Properties predicted by machine learning (not calculations)

ordered Mg₀.₇₅Cd₀.₂₅Se in I4̄2m, Mg_Se, Δμ at the growth limit of lowest defect ΔH_f; ML-r²SCAN with HSE06 band edges (remark: further charges may be stable); E_f(q = +2, E_F = E_VBM) -0.29 eV
Bi₆ZnO₇(PO₄)₂ in C2, Er_Bi, Δμ at the growth limit of lowest defect ΔH_f; ML-r²SCAN with HSE06 band edges (remark: further charges may be stable); E_f(q = +2, E_F = E_VBM) -0.23 eV
ScAl₃O₆ in Ibam, substitutional vanadium on the Sc site, Δμ at the growth limit of lowest defect ΔH_f; ML-r²SCAN with HSE06 band edges (remark: further charges may be stable); E_f(q = +2, E_F = E_VBM) -3.35 eV
Mg₄Se₃O in R3m, Oᵢ, Δμ at the growth limit of lowest defect ΔH_f; ML-r²SCAN with HSE06 band edges (remark: further charges may be stable); E_f(q = +2, E_F = E_VBM) 1.67 eV
KScTe2 in R-3m, Nd on Sc's site, in the growth that favours it most; ML-r²SCAN+rVV10 with HSE06 band edges (remark: further charges may be stable); E_f(q = +2, E_F = E_VBM) 1.37 eV
Sc₆MoO₁₂ in R3̄, Mo_Sc, Δμ at the growth limit of lowest defect ΔH_f; ML-r²SCAN with HSE06 band edges (remark: further charges may be stable); E_f(q = +2, E_F = E_VBM) -5.37 eV
GeSiO4 in Cmmm, Cr on Si's site, in the growth that favours it most; ML-r²SCAN+rVV10 with HSE06 band edges (remark: further charges may be stable); E_f(q = +2, E_F = E_VBM) -0.78 eV
Zn₂OTe in I4̄2d, substitutional vanadium on the Zn site, Δμ at the growth limit of lowest defect ΔH_f; ML-r²SCAN with HSE06 band edges (remark: further charges may be stable); E_f(q = +2, E_F = E_VBM) 0.55 eV
LiNb3O8 in Cmcm, Ti on Nb's site, in the growth that favours it most; ML-r²SCAN with HSE06 band edges (remark: further charges may be stable); E_f(q = +2, E_F = E_VBM) -1.22 eV
sulvanite-type Cu₃TaTe₄, Ta_Cu, Δμ at the growth limit of lowest defect ΔH_f; ML-r²SCAN+rVV10 with HSE06 band edges (remark: further charges may be stable); E_f(q = +2, E_F = E_VBM) 1.41 eV
ScPO₂(AsO₃)₂ in P2₁/c, N_O, Δμ at the growth limit of lowest defect ΔH_f; ML-r²SCAN with HSE06 band edges (remark: further charges may be stable); E_f(q = +2, E_F = E_VBM) 2.28 eV
SrSiAs₂ in I4̄2d, Si_As, Δμ at the growth limit of lowest defect ΔH_f; ML-r²SCAN with HSE06 band edges (remark: further charges may be stable); E_f(q = +2, E_F = E_VBM) 2.02 eV
AgMg2AlSe4 in I-42m, Cr on Mg's site, in the growth that favours it most; ML-r²SCAN+rVV10 with HSE06 band edges (remark: further charges may be stable); E_f(q = +2, E_F = E_VBM) 0.38 eV
CdZn3S4 in Pnma, Cd vacancy, in the growth that favours it most; ML-r²SCAN+rVV10 with HSE06 band edges (remark: further charges may be stable); E_f(q = +2, E_F = E_VBM) 1.22 eV
ScNbO₄ in Pnc2, Nd_Sc, Δμ at the growth limit of lowest defect ΔH_f; ML-r²SCAN with HSE06 band edges (remark: further charges may be stable); E_f(q = +2, E_F = E_VBM) -0.25 eV
C-type Lu₂O₃, V_Lu, Δμ at the growth limit of lowest defect ΔH_f; ML-r²SCAN with HSE06 band edges (remark: further charges may be stable); E_f(q = +2, E_F = E_VBM) 4.85 eV
Ag₃AlN₂ in P2₁/c, V_Al, Δμ at the growth limit of lowest defect ΔH_f; ML-r²SCAN with HSE06 band edges (remark: further charges may be stable); E_f(q = +2, E_F = E_VBM) 3.02 eV
LaCO in C2/m, N on O's site, in the growth that favours it most; ML-r²SCAN with HSE06 band edges (remark: further charges may be stable); E_f(q = +2, E_F = E_VBM) -2.04 eV
CaZr₂UO₈ in Cmmm, V_O, Δμ at the growth limit of lowest defect ΔH_f; ML-r²SCAN with HSE06 band edges (remark: further charges may be stable); E_f(q = +2, E_F = E_VBM) -3.41 eV
BeSiAs₂ in I4̄2d, Beᵢ, Δμ at the growth limit of lowest defect ΔH_f; ML-r²SCAN with HSE06 band edges (remark: further charges may be stable); E_f(q = +2, E_F = E_VBM) 1.17 eV
GaAlO₃ in Pna2₁, Mg_Ga, Δμ at the growth limit of lowest defect ΔH_f; ML-r²SCAN with HSE06 band edges (remark: further charges may be stable); E_f(q = +2, E_F = E_VBM) 0.80 eV
Ca₂P₂O₇ in C2/m, Caᵢ, Δμ at the growth limit of lowest defect ΔH_f; ML-r²SCAN with HSE06 band edges (remark: further charges may be stable); E_f(q = +2, E_F = E_VBM) -4.48 eV
Zn₄BeS₅ in I4̄m2, Be_Zn, Δμ at the growth limit of lowest defect ΔH_f; ML-r²SCAN with HSE06 band edges (remark: further charges may be stable); E_f(q = +2, E_F = E_VBM) 1.04 eV
Mg2Pt3O8 in P63mc, Pt vacancy, in the growth that favours it most; ML-r²SCAN with HSE06 band edges (remark: further charges may be stable); E_f(q = +2, E_F = E_VBM) 4.49 eV